Machine-learning estimates, not calculations

| Crystal | Functional | Interfacial work of separation [J/m²] |
|---|---|---|
| cubic Co₂MnGa (111) on top of antiperovskite Ti₃AlN (100) | estimated r2SCAN+rVV10 | 4.35 |
| HfO₂ (001) (Pbca) on top of rhombohedral B (011̄2) | estimated r2SCAN+rVV10 | 2.63 |